Estimated by a model fitted to DFT

P63mc ZnO(10-10)/Fm-3m MgSe(100)
functional: estimated r²SCAN+rVV10
interface separation energy: 0.89 J m-2

F-43m ZnS(110)/I-42d CuBSe2(101)
functional: estimated r²SCAN+rVV10
interface separation energy: 0.51 J m-2

P-3m1 Sb2Te(0001)/Fm-3m YH2(111)
functional: estimated r²SCAN+rVV10
interface separation energy: 0.98 J m-2

F-43m CdS(100)/I4/mmm Cs2HgO2(101)
functional: estimated r²SCAN+rVV10
interface separation energy: 0.65 J m-2

F-43m InP(110)/R-3m BaSiF6(11-20)
functional: estimated r²SCAN+rVV10
interface separation energy: 0.24 J m-2

P42/mnm MoO2(001)/Pmmn CuTe(001)
functional: estimated r²SCAN+rVV10
interface separation energy: 0.74 J m-2

P-62m Pt2Ge(10-10)/I222 Ag2BaSnS4(001)
functional: estimated r²SCAN+rVV10
remark: this method failed a lab check: work of separation
interface separation energy: 1.18 J m-2

P-3m1 PtSe2(0001)/Fm-3m PbTe(110)
functional: estimated r²SCAN+rVV10
remark: this method failed a lab check: work of separation
interface separation energy: 0.42 J m-2

Pm-3m FeNi3(110)/P42/nmc HfO2(100)
functional: estimated r²SCAN+rVV10
remark: this method failed a lab check: work of separation
interface separation energy: 2.53 J m-2

Fm-3m Rh(111)/Pm-3m CsBr(110)
functional: estimated r²SCAN+rVV10
remark: this method failed a lab check: work of separation
interface separation energy: 0.67 J m-2

Fm-3m NdSb(100)/Pm-3m Ca3PN(100)
functional: estimated r²SCAN+rVV10
remark: this method failed a lab check: work of separation
interface separation energy: 1.33 J m-2

Al-terminated aluminium diboride-structured AlB2(0001) with a Ti(0001) overlayer
functional: estimated r²SCAN+rVV10
remark: this method has passed no lab check, and failed one on pairs that react
work of interfacial separation per unit area: 4.19 J m-2

C2/m CuAl(001) on P4/nmm Bi2OS2(001)
functional: estimated r²SCAN+rVV10
remark: this method failed a lab check: work of separation
interface separation energy: 0.98 J m-2

R-3c CaCO3(0001)/P63/mmc MoSe2(0001)
functional: estimated r²SCAN+rVV10
interface separation energy: 0.28 J m-2

Pm-3m MgAu(100)/P63/m Nb3S4(11-20)
functional: estimated r²SCAN+rVV10
interface separation energy: 1.24 J m-2

Pm-3m BaNbO3(111)/Im-3m Na(111)
functional: estimated r²SCAN+rVV10
interface separation energy: 1.08 J m-2

P63/mmc Ta4AlC3(0001)/P63/mmc C(0001)
functional: estimated r²SCAN+rVV10
interface separation energy: 1.1 J m-2

Fm-3m NiSi2(110)/I4/mcm Mo2B(001)
functional: estimated r²SCAN+rVV10
interface separation energy: 4.17 J m-2

Pa-3 PdSb2(100)/Im-3m Fe(100)
functional: estimated r²SCAN+rVV10
interface separation energy: 2.43 J m-2

Im-3m Li(110)/Pm-3m HoTl(100)
functional: estimated r²SCAN+rVV10
interface separation energy: 1.7 J m-2

P-6m2 NbN(10-10)/P21212 Pd7Se4(010)
functional: estimated r²SCAN+rVV10
interface separation energy: 1.4 J m-2

rhenium diboride-structured ReB2(11−20) with a Ce(001) overlayer
functional: estimated r²SCAN+rVV10
remark: this method has passed no lab check, and failed one on pairs that react
work of interfacial separation per unit area: 3.97 J m-2

Pm-3m HfRu(110)/Pm-3m YAg(100)
functional: estimated r²SCAN+rVV10
interface separation energy: 3.12 J m-2

Im-3m Nb(110) on Pnnm OsP2(101)
functional: estimated r²SCAN+rVV10
remark: this method failed a lab check: work of separation
interface separation energy: 4.39 J m-2